Surrogate-model predictions

With ML-predicted r2SCAN+rVV10, we obtain for the tetragonal MnO2(100)/tetragonal Cu2HgSiTe4(001) interface a work of separation of 0.74 J/m².

Calculations on P6/mmm LaGa2(0001) on Pm-3m TmAu(111) with ML-predicted r2SCAN+rVV10 yield a work of separation of 2.43 J/m².

With ML-predicted r2SCAN+rVV10, we obtain for Pm-3m Ca3BiN(100) on Fm-3m KCl(100) a work of separation of 0.4 J/m².

Calculations on the B2 TiRe(110)/cubic TiPtGe(110) interface with ML-predicted r2SCAN+rVV10 (remark: this method failed a lab check: work of separation) yield a work of separation of 5.15 J/m².

Calculations on Cu(111) on monazite-type LaPO4(010) with ML-predicted r2SCAN+rVV10 (remark: this method failed a lab check: a work of adhesion's change between two substrates) yield a work of separation of 0.58 J/m².

With ML-predicted r2SCAN+rVV10, we obtain for the β-W(111)/rhombohedral RbSmS2(0001) interface (remark: this method failed a lab check: work of separation) a work of separation of 0.49 J/m².

Calculations on Pa-3 PdAs2(110) on Fdd2 Y3Ge5(001) with ML-predicted r2SCAN+rVV10 yield a work of separation of 1.92 J/m².

Calculations on Ru(0001) on ζ-Fe2N-type W2C(111) with ML-predicted r2SCAN+rVV10 (remark: this method has passed no lab check, and failed one on pairs that react) yield a work of separation of 4.53 J/m².

With ML-predicted r2SCAN+rVV10, we obtain for Rh(111) on Co-terminated FeSi-type CoSi(111) (remark: this method has passed no lab check, and failed one on pairs that react) a work of separation of 4.25 J/m².

With ML-predicted r2SCAN+rVV10, we obtain for the cubic HfN(100)/cubic CaSe(100) interface (remark: this method failed a lab check: work of separation) a work of separation of 0.69 J/m².

With ML-predicted r2SCAN+rVV10, we obtain for Pm-3m NiAl(110) on Pm-3m KMgH3(110) (remark: this method failed a lab check: work of separation) a work of separation of 1.31 J/m².

With ML-predicted r2SCAN+rVV10, we obtain for I4/mmm TiAl3(101) on P-3m1 AgScSe2(10-12) (remark: this method failed a lab check: work of separation) a work of separation of 1.74 J/m².

Calculations on P42/mnm CoGa3(001) on I-42d AgGaSe2(101) with ML-predicted r2SCAN+rVV10 (remark: this method failed a lab check: work of separation) yield a work of separation of 1.34 J/m².

With ML-predicted r2SCAN+rVV10, we obtain for the tetragonal FePt(101)/rhombohedral Pt2Te3(0001) interface a work of separation of 1.38 J/m².

Calculations on the A15 Nb3Au(110)/hexagonal WN(0001) interface with ML-predicted r2SCAN+rVV10 yield a work of separation of 5.86 J/m².

With ML-predicted r2SCAN+rVV10, we obtain for Pm-3n Nb3Pt(110) on P63/mmc Ti(10-10) a work of separation of 4.85 J/m².